Learned estimates of DFT results for real and hypothetical materials.

With ML-r2SCAN meta-GGA, we obtain for CuZn₂AlSe₄ (Cm) an ε_elec from r2SCAN of 6.83.